Estimates, from a fitted model

Columns: ML-estimated thermal conductivity [W/(m K)]; ML-estimated volume per atom [Å³]
Gd4Se4I5 (C2/m, #12): 1.1 35.0
CdSe0.75Te0.25: 3.2 29.2
Zr0.87Y0.13O1.926 (Fm-3m, #225): 2.3 11.72
BaH4SeO6: 1.1 12.16
HoCo2P2: 24 13.80
Co3Sn2Se0.35S1.65: 2.0 15.70
CsRb2GaSb2: 0.59 41.2
TiPdSb: 3.1 18.35
Ni0.49SeZn0.51: 3.1 19.51
Al0.73B0.27N: 19 9.40
Rb4Ir2Cl10O: 0.61 27.5
Si0.48Y0.52O1.926: 6.9 12.68
Nd0.98Pr0.02N: 4.5 16.80
K3ErI6: 0.62 44.0
Mg2Ge0.44Si0.56: 4.1 21.5
Ge3As2: 6.7 21.4
Al0.1Ga0.9N: 32 11.42
YbBe2Sb2: 5.1 21.5
PtTeAu: 12 20.7
Eu0.1Ba0.9Si2: 3.0 26.9
Gd4AgSbSe2S6: 0.79 23.0
ordered InSe2.25Te0.75Si: 0.8 27.1
Na1.2Ag0.8MoH2O3F4 (P2_12_12_1, #19): 0.9 12.24
Fe1.55Cr0.45O3: 7.4 10.19
ordered Na1.5K0.5Se (C2/m, #12): 2.6 27.5
RbAgCu: 40 27.7
Si3N3.71Te0.022O0.198: 31 11.19
CuCrO3: 4.4 9.66
TbGa10Fe2 (Cmcm, #63): 12 16.35
CeCu1.11As1.9Sb0.1 (P4/nmm, #129): 3.1 20.2
RbGdTe2O8: 2.7 15.16
Zn0.26Mg0.74Se: 4.9 25.0